| formula | theory | remark | unrelaxed work of adhesion [J/m^2] |
|---|---|---|---|
| Cu₃Hf deposited on amorphous Al₂O₃ | ML-DFT (r2SCAN) | a learned potential made the glass | 1.75 |
| Hf₃Nb deposited on amorphous Al₂O₃, interfacial oxygen 7 nm⁻² | ML-DFT (r2SCAN) | a learned potential made the glass | 2.53 |
| largely disordered Tc₃Pb deposited on amorphous Al₂O₃ | ML-DFT (r2SCAN) | a learned potential made the glass | 0.76 |
| Mg₃Ir deposited on amorphous HfO₂, interfacial oxygen 7 nm⁻² | ML-DFT (r2SCAN) | a learned potential made the glass | 3.43 |
| SbPd deposited on amorphous HfO₂, interfacial oxygen 2 nm⁻² | ML-DFT (r2SCAN) | a learned potential made the glass | 1.37 |
| AuHf deposited on amorphous HfSiO₄ | ML-DFT (r2SCAN) | a learned potential made the glass | 2.06 |
| crystalline Zn₃HfC₄ deposited on amorphous ZrO₂, interfacial oxygen 4.5 nm⁻² | ML-DFT (r2SCAN) | a learned potential made the glass | 3.61 |
| crystalline Ru₃Tc deposited on amorphous ZrO₂ | ML-DFT (r2SCAN) | a learned potential made the glass | 1.92 |
| Al3Mn on amorphous SiO2 | ML-DFT (r2SCAN) | a learned potential made the glass | 0.59 |
| Mo₃V deposited on amorphous Al₂O₃ | ML-DFT (r2SCAN) | a learned potential made the glass | 2.39 |
| crystalline NbTaN₂ deposited on amorphous HfO₂, interfacial oxygen 2 nm⁻² | ML-DFT (r2SCAN) | a learned potential made the glass | 4.07 |
| Au₃Nb deposited on amorphous ZrO₂ | ML-DFT (r2SCAN) | a learned potential made the glass | 0.86 |
| Au₃Ir deposited on amorphous HfSiO₄ | ML-DFT (r2SCAN) | a learned potential made the glass | 0.31 |
| crystalline TaMoN₂ deposited on amorphous ZrO₂, interfacial oxygen 7 nm⁻² | ML-DFT (r2SCAN) | a learned potential made the glass | 4.25 |
| Tl3Ru on amorphous SiO2 | ML-DFT (r2SCAN) | a learned potential made the glass | 0.10 |
| crystalline Pd₃Al deposited on amorphous ZrO₂ | ML-DFT (r2SCAN) | a learned potential made the glass | 1.46 |
| Pt₃Os deposited on amorphous ZrO₂ | ML-DFT (r2SCAN) | a learned potential made the glass | 1.62 |
| IrW deposited on amorphous Al₂O₃ | ML-DFT (r2SCAN) | a learned potential made the glass | 2.32 |
| largely disordered BeMo deposited on amorphous HfO₂ | ML-DFT (r2SCAN) | a learned potential made the glass | 2.93 |
| GaW on amorphous HfO2 | ML-DFT (r2SCAN) | a learned potential made the glass | 0.92 |
| crystalline Nb₃MoC₄ deposited on amorphous Al₂O₃ | ML-DFT (r2SCAN) | a learned potential made the glass | 1.07 |
| GaW deposited on amorphous SiO₂ | ML-DFT (r2SCAN) | a learned potential made the glass | 0.14 |
| InFe on amorphous ZrO2 | ML-DFT (r2SCAN) | a learned potential made the glass | 0.40 |
| crystalline Nb₃YN₄ deposited on amorphous Al₂O₃ | ML-DFT (r2SCAN) | a learned potential made the glass | 1.56 |
| Au3Ag on amorphous HfO2 with 4.5 O/nm² between them | ML-DFT (r2SCAN) | a learned potential made the glass | 2.80 |
| largely disordered La on amorphous HfSiO4 with 4.5 O/nm² between them | ML-DFT (r2SCAN) | a learned potential made the glass | 3.05 |
| crystalline W₃ScN₄ deposited on amorphous HfSiO₄, interfacial oxygen 2 nm⁻² | ML-DFT (r2SCAN) | a learned potential made the glass | 2.24 |
| Pt₃Nb deposited on amorphous HfO₂, interfacial oxygen 4.5 nm⁻² | ML-DFT (r2SCAN) | a learned potential made the glass | 3.40 |
| crystalline W₃YC₄ deposited on amorphous ZrO₂ | ML-DFT (r2SCAN) | a learned potential made the glass | 2.35 |
| MgW deposited on amorphous Al₂O₃, interfacial oxygen 2 nm⁻² | ML-DFT (r2SCAN) | a learned potential made the glass | 2.29 |
| LuPt deposited on amorphous HfO₂, interfacial oxygen 7 nm⁻² | ML-DFT (r2SCAN) | a learned potential made the glass | 4.02 |
| BaRu deposited on amorphous HfSiO₄ | ML-DFT (r2SCAN) | a learned potential made the glass | 1.97 |